Output of a DFT surrogate for known or invented materials (not calculations):

When cubic CsHgF$_3$(100) on trigonal CaMg$_2$N$_2$(0001) is calculated with ML-r2SCAN+rVV10 with HSE06 band edges, the valence offset (film less substrate) is -1.8 eV.
When strontium platinum iodide (Sr$_2$PtI$_2$) (space group P$\bar{3}$m1) is calculated with ML-r2SCAN+rVV10, the hole mass is 1.4 m_e.
We ran ML-r²SCAN on amorphous 47.7La$_2$O$_3$·27.1Y$_2$O$_3$·12.1Ta$_2$O$_5$·13.1SrO (remark: a learned potential made the glass) and found that its static dielectric constant is 22.
When the AgTaO$_3$/PbZr$_{0.25}$Ge$_{0.75}$O$_3$ heterojunction (substrate: NdScO$_3$(001)) is calculated with an ML model of a dielectric-dependent hybrid + spin-orbit coupling (remark: this method failed a lab check), the electron barrier from the first layer into the second is 0.0 eV.
We ran ML-r2SCAN+rVV10 on amorphous W$_{29}$Sb$_{17}$Te$_{54}$ (remark: a learned potential made the glass) and found that its Young's modulus is 37 GPa.
When the W$_3$V/a-HfO$_2$ interface is calculated with ML-r²SCAN (remark: a learned potential made the glass; this method failed a lab check), the effective work function is 3.8 eV.
We ran ML-r2SCAN+rVV10 on intermetallic CsKHg$_4$Ir$_4$ (space group P2$_1$/m) and found that its estimated band gap is 0.0 eV.
When CaPtRh$_3$Sc$_3$Si$_2$Zr$_3$ (space group Amm2) is calculated with ML-r²SCAN, the bulk modulus is 119 GPa.
When cubic C(110) on a rhombohedral MnTiO$_3$(01$\bar{1}$2) substrate, fit 2 is calculated with ML-r2SCAN+rVV10 (remark: this method failed a lab check), the work of separation is 2.0 J/m².
We ran an ML model of a dielectric-dependent hybrid + spin-orbit coupling on the β-Al$_{1.5}$In$_{0.25}$Ga$_{0.25}$O$_3$/β-(Al$_{0.375}$Ga$_{0.625}$)$_2$O$_3$ heterojunction (substrate: β-Al$_{1.25}$In$_{0.5}$Ga$_{0.25}$O$_3$(001)) (remark: this method failed a lab check) and found that its hole barrier from the first layer into the second is -0.3 eV.
We ran ML-r2SCAN with hybrid band edges, after melting in r2SCAN on a Si channel with an a-Sn$_{0.7}$Si$_{0.3}$O$_2$ dielectric (remark: this method failed a lab check) and found that its electron barrier is -0.7 eV.
We ran ML-r²SCAN on the Al$_3$Zr/a-SiO$_2$ interface (remark: a learned potential made the glass) and found that its unrelaxed work of separation is 0.8 J/m².
When the In$_{0.1875}$Al$_{0.8125}$As$_{0.6875}$P$_{0.3125}$/In$_{0.25}$Ga$_{0.75}$As$_{0.6875}$Sb$_{0.3125}$ heterojunction (substrate: GaAs(001)) is calculated with ML-HSE06 + spin-orbit coupling (remark: this method failed a lab check), the electron barrier from the first layer into the second is -0.2 eV.
We ran ML-r2SCAN+U on AlCoFeIn$_2$O$_7$ (space group P6$_3$mc) and found that its electron effective mass is 1.5 m_e.
We ran ML-r2SCAN+rVV10 on barium tin arsenide (BaSnAs$_2$) (space group I$\bar{4}$2d) (remark: without LO-TO splitting) and found that its highest zone-center phonon is 230 cm-1.
When intermetallic Ti$_4$W$_5$Al (space group P4/m) is calculated with ML-r²SCAN, the formation energy is -0.1 eV/atom.
When a missing beryllium atom in BeSb$_2$Si$_2$ (space group Cmc2$_1$) is calculated with ML-r2SCAN with HSE06 band edges (remark: further charges may be stable), the transition level above valence band (+1/0) is 0.0 eV.
When interstitial Sb in Ca3SbP (space group C2/m) is calculated with ML-r2SCAN+rVV10 with HSE06 band edges (remark: further charges may be stable), the transition level above valence band (+1/0) is 0.5 eV.
When Ti2Nb7O9 (space group P-4) is calculated with ML-HSE, the estimated band gap is 0.0 eV.
When strontium lanthanum vanadium oxide (SrLa$_3$VO$_8$) (space group Cmcm) is calculated with ML-r²SCAN (remark: without LO-TO splitting), the highest zone-center phonon is 868 cm-1.
When aluminum replacing zirconium in N$_2$O$_3$Zr$_3$ (space group Cm) is calculated with ML-HSE (remark: further charges may be stable), the transition level above valence band (0/-1) is 0.4 eV.
We ran ML-r²SCAN on 6H-SiC(000$\bar{1}$) covered by Ni$_2$Ge and found that its interface energy is 1.4 J/m².
We ran ML-r²SCAN on magnesium germanide (Mg$_2$Ge) (space group Fm$\bar{3}$m) and found that its bulk modulus is 55 GPa.
When the In$_{0.375}$Al$_{0.0625}$Ga$_{0.5625}$As/InAlAs (In fraction 0.5) heterojunction (substrate: InP(001)) is calculated with ML-HSE06 + spin-orbit coupling (remark: this method failed a lab check), the hole barrier from the first layer into the second is 0.3 eV.
We ran ML-r2SCAN+rVV10 on ML MoSi$_2$N$_4$ on a Tl(10$\bar{1}$0) electrode and found that its unrelaxed work of separation is 0.3 J/m².
We ran ML-r²SCAN on a (100) slab of AsFe (space group Pm$\bar{3}$m) and found that its surface energy is 0.5 J/m2.
When terbium cobalt nitride (TbCoN) (space group P4$_2$/mmc) is calculated with ML-r2SCAN, quasi-harmonic to first order, the mean linear thermal expansion at 300 K by r2SCAN is 6 10⁻⁶/K.
When Ge$_2$Rh$_7$RuSc$_2$Zn$_4$ (space group P3m1) is calculated with ML-r²SCAN, the bulk modulus is 187 GPa.
When the (112) surface of Ag2GeF8 (space group C2/m) is calculated with ML-r2SCAN+rVV10, the surface energy is 0.4 J/m2.
When a (11$\bar{1}$) slab of lanthanum yttrium chromium oxide (LaYCrO$_6$) (space group P2/c) is calculated with ML-r²SCAN, the surface energy is 0.6 J/m2.
We ran ML-r2SCAN+rVV10 with HSE06 band edges on the face-centered cubic Au(110)/h-YInO$_3$(10$\bar{1}$0) interface (remark: this method failed a lab check) and found that its electron barrier is 1.2 eV.
We ran ML-r2SCAN with HSE06 band edges on interstitial Ce in Ce3TiO8 (space group P-1) (in the growth that favours it most) (remark: further charges may be stable) and found that its formation energy with Fermi level in mid gap is 0.7 eV.